Provenance: each value below was estimated by a machine-learned model emulating the named method, and none was calculated or measured. Some random noise has been added.

Q: What is the ML-estimated r2SCAN segregation energy for carbon at a site normally held by Si where Cr₃Ga meets Si(110) (remark: an idealized interface)? A: -0.3 eV.
Based on ML-estimated r2SCAN+rVV10, the relaxed adhesion energy (work per area to split the interface, minimized over which surface keeps the impurity) for W(110) on MoSi₂(101) (molybdenum disilicide type) with chlorine at 4.9 atoms per nm² where the two meet (remark: this method has passed no lab check, and failed one on pairs that react) is estimated at 1.4 J/m2.
Checked the ML-estimated HSE06 binding energy of the complex (neutral defects, > 0 is attractive) for Cr on Si's site next to interstitial S in zinc-blende SiGe (F-43m, an ordered alloy) and got about 1.47 eV.
Going by ML-estimated r2SCAN, the segregation energy (minimum dopant energy over interface sites minus its energy within the semiconductor) for nitrogen on the Ge sublattice at the interface that Ge(111) forms with Zr₂Rh (relaxed from COD 1524522) (remark: an idealized interface) should be about -2.7 eV.
The ML-estimated r2SCAN+rVV10 result for the work of separation (relaxed separated slabs minus the joined interface, per unit area, with the impurity on its preferred side) of Tl(0001) on MoB₂(011̄2) (rhombohedral MoB₂ type) with fluorine at 0.50 monolayer coverage where the two meet (remark: this method has passed no lab check, and failed one on pairs that react) is 1.2 J/m2.
For a system consisting of substitutional gallium on the Si site placed at the YIn (relaxed from COD 1539397)-on-Si(111) interface (remark: an idealized interface), the ML-estimated r2SCAN dopant segregation energy (positive if the dopant prefers the semiconductor interior to every interface site) is about -1.12 eV.
According to ML-estimated r2SCAN+rVV10, the relaxed work of separation (cost per unit area of detaching the film, with the impurity on the more favourable face) for Al(111) on B-terminated ZrB₂(0001) (aluminium diboride type) with 6.6 aluminum atoms per square nanometre trapped beneath the film (remark: this method has passed no lab check, and failed one on pairs that react) equals 2.4 J/m2.
For a pair made of Ta at an interstitial site and a C substitutional on Sn in rutile tin dioxide (P4₂/mnm), the binding energy (positive if they attract) (between neutral defects) at the ML-estimated HSE06 level of theory is 4.0 eV.
If ML-estimated HSE06 is used for substitutional Nb paired with Pd in an interstitial position (Nb_Ge–Pd_i) in Ge, the resulting E_bind (neutral defects, positive means attraction) is 0.8 eV.
Q: What is the ML-estimated r2SCAN separation energy per unit area (after relaxation, impurity kept on the side that minimizes the energy) for the AgMg(110)/ScB₂(101̄1) (aluminium diboride type) interface with chlorine at 2.4 atoms per nm² (remark: not checked against measurements)? A: 0.94 J/m2.
Estimated binding energy (positive if they attract) (between neutral defects) for a vacancy of C next to As on C's site in 3C-SiC (F-43m) (ML-estimated HSE06): about 1.5 eV.
In the ML-estimated HSE06 description of Pd_i-Nb_Si in zinc-blende SiGe (ordered alloy phase), the association energy (energy cost of separating the pair) for neutral pair from neutral constituents is about 1.1 eV.
For reference, the ML-estimated HSE06 binding energy (isolated defects minus complex) for neutral defects for Ru at an interstitial site adjacent to Mn at an interstitial site in silicon (Si) is 1.0 eV.
When the vacancy-manganese pair (Va_{O}–Mnᵢ) in m-HfO₂ is treated with ML-estimated HSE06, the binding energy (positive = bound) for neutral pair from neutral constituents is 1.6 eV.
